Estimates, from a fitted model

Table. ML-estimated enthalpy of formation [eV/atom].
Tb3Nb2O3F13, -3.79
Re0.76Mo0.24, 0.03
Cs3P, -0.39
PbZr4, -0.33
Cs5Sc3H10O12, -1.99
Cu3AuSe2, -0.16
AlS2, -1.06
C6Br6, 0.10
VCl, -1.16
ordered Na0.5Li0.5H, -0.35
CdRh7, 0.00
Pr0.4Y0.6CoO2.982, -2.60
TePd4, -0.24
Co0.92Ni0.08S0.89, -0.50
Zn3Al2O6, -2.56
TiCu2Si [Fm-3m, #225], -0.38
LiH3SO5, -1.52
Be2Ge, -0.09
AuSn3, -0.11
Si4O9, -3.11
BiS0.78Se0.22I, -0.39
Cu2AsNaO5, -1.36
DyGa4Lu, -0.67
LaEu, -0.05